{"formula": "K2Li2CuSn2F13", "sg": "P-31c, trigonal", "case": "neutral V_F center, F-rich chemical potentials", "xc": "ML-r2SCAN", "defect formation energy [eV]": 4.14}